Surrogate-model predictions

- polar orthorhombic HfO2, Si_Hf substitutional defect adjacent to one P atom in place of a host Hf atom: ML-predicted HSE06 (remark: shallow levels aren't counted) transition level above valence band (+1/-1) 4.22 eV